V6Pb2Ge (No. 71) was studied in ML-r²SCAN, where its formation enthalpy equals -0.02 eV/atom.